At the ML-r2SCAN+rVV10 level, amorphous Hf83Sn17 oxynitride with 48% N (remark: a learned potential made the glass) shows a Young's modulus of 156 GPa.
According to ML-r2SCAN+rVV10, glassy ZrSiSrHfON (22.2 at.% Zr, 7.3 at.% Si, 5 at.% Sr, 3.8 at.% Hf, 42 at.% O and 19.7 at.% N) (remark: a learned potential made the glass) has a Young's modulus of 121 GPa.
At the ML-r2SCAN+rVV10 level, glassy aluminum yttrium tin silicon oxide (Al0.68Y0.21Sn0.07Si0.04O1.555) (remark: a learned potential made the glass) shows a Young's modulus of 135 GPa.
At the ML-r2SCAN+rVV10 level, glassy Se-Te-As (36 at.% Te and 10 at.% As, balance Se) (remark: a learned potential made the glass) shows a Young's modulus of 16.0 GPa.
According to ML-r2SCAN+rVV10, amorphous Ge53Sb33S14 (remark: a learned potential made the glass) has a Young's modulus of 49.6 GPa.
At the ML-r2SCAN+rVV10 level, glassy Te-Ta-O (cation ratio Te:Ta = 90:10) (remark: a learned potential made the glass) shows a Young's modulus of 49.7 GPa.
According to ML-r2SCAN+rVV10, glassy La-Sc-Zr-O (cation ratio La:Sc:Zr = 78:15:7) (remark: a learned potential made the glass) has a Young's modulus of 86 GPa.
At the ML-r2SCAN+rVV10 level, amorphous Fe88Sc12 oxynitride with 40% N (remark: a learned potential made the glass) shows a Young's modulus of 119 GPa.
At the ML-r2SCAN+rVV10 level, glassy Ge-Se-Si (44 at.% Se and 9 at.% Si, balance Ge) (remark: a learned potential made the glass) shows a Young's modulus of 34.8 GPa.
At the ML-r2SCAN+rVV10 level, glassy Ge-Te-Si-Sb (33 at.% Te, 15 at.% Si and 5 at.% Sb, balance Ge) (remark: a learned potential made the glass) shows a Young's modulus of 41.9 GPa.
According to ML-r2SCAN+rVV10, amorphous Al58Sb25Si17 oxide (remark: a learned potential made the glass) has a Young's modulus of 118 GPa.
At the ML-r2SCAN+rVV10 level, glassy SiHfON (30.1 at.% Si, 7.5 at.% Hf, 36.8 at.% O and 25.6 at.% N) (remark: a learned potential made the glass) shows a Young's modulus of 136 GPa.
At the ML-r2SCAN+rVV10 level, glassy aluminum silicon boron oxide (Al0.61Si0.26B0.13O1.63) (remark: a learned potential made the glass) shows a Young's modulus of 105 GPa.
According to ML-r2SCAN+rVV10, amorphous Hf87As13 oxynitride with 14% N (remark: a learned potential made the glass) has a Young's modulus of 144 GPa.
At the ML-r2SCAN meta-GGA level, amorphous Co89Ti11 (remark: a learned potential made the glass; the modulus is about 15% above a fully relaxed glass's) shows a Young's modulus of 156 GPa.
At the ML-r2SCAN+rVV10 level, glassy As-S-N-Te (29 at.% S, 23 at.% N and 19 at.% Te, balance As) (remark: a learned potential made the glass) shows a Young's modulus of 22.2 GPa.
At the ML-r2SCAN+rVV10 level, glassy SiN0.19 (2.463 g/cc) (remark: a learned potential made the glass) shows a Young's modulus of 133 GPa.
According to ML-r2SCAN meta-GGA, melt-quenched amorphous Ni-Zr-Nb (44 at.% Zr and 3 at.% Nb, balance Ni) (remark: a learned potential made the glass; the modulus is about 15% above a fully relaxed glass's) has a Young's modulus of 91 GPa.
At the ML-r2SCAN+rVV10 level, amorphous Si9Ge3Se84Te4 (remark: a learned potential made the glass) shows a Young's modulus of 12.1 GPa.
At the ML-r2SCAN+rVV10 level, glassy Zr-Al-O (cation ratio Zr:Al = 78:22) (remark: a learned potential made the glass) shows a Young's modulus of 143 GPa.
At the ML-r2SCAN+rVV10 level, glassy Te-Co-S (32 at.% Co and 32 at.% S, balance Te) (remark: a learned potential made the glass) shows a Young's modulus of 36.9 GPa.
At the ML-r2SCAN+rVV10 level, glassy indium germanium silicon tin oxide (In0.6Ge0.2Si0.11Sn0.09O1.7) (remark: a learned potential made the glass) shows a Young's modulus of 97 GPa.
According to ML-r2SCAN+rVV10, glassy silicon phosphorus zirconium oxide (Si0.62P0.28Zr0.1O2.14) (remark: a learned potential made the glass) has a Young's modulus of 62 GPa.
At the ML-r2SCAN+rVV10 level, glassy silicon aluminum strontium oxide (Si0.47Al0.36Sr0.17O1.65) (remark: a learned potential made the glass) shows a Young's modulus of 76 GPa.
According to ML-r2SCAN+rVV10, glassy Te-Sn-W-Ga (41 at.% Sn, 14 at.% W and 3 at.% Ga, balance Te) (remark: a learned potential made the glass) has a Young's modulus of 33.7 GPa.
According to ML-r2SCAN+rVV10, amorphous Hf63La29Sr8 oxide (remark: a learned potential made the glass) has a Young's modulus of 111 GPa.
According to ML-r2SCAN+rVV10, amorphous Ta37Sc33Hf30 oxide (remark: a learned potential made the glass) has a Young's modulus of 123 GPa.
At the ML-r2SCAN+rVV10 level, glassy tin gallium zinc oxide (Sn0.63Ga0.28Zn0.09O1.77) (remark: a learned potential made the glass) shows a Young's modulus of 128 GPa.
According to ML-r2SCAN meta-GGA, amorphous Ta54N46 (remark: a learned potential made the glass; the modulus is about 15% above a fully relaxed glass's) has a Young's modulus of 234 GPa.
At the ML-r2SCAN+rVV10 level, glassy Se-Sb-Ga (26 at.% Sb and 5 at.% Ga, balance Se) (remark: a learned potential made the glass) shows a Young's modulus of 19.9 GPa.
According to ML-r2SCAN+rVV10, a-Hf0.43La0.29Zr0.28O1.693N0.108 (remark: a learned potential made the glass) has a Young's modulus of 119 GPa.
At the ML-r2SCAN+rVV10 level, amorphous Sn14Ge13Se57Te16 (remark: a learned potential made the glass) shows a Young's modulus of 17.9 GPa.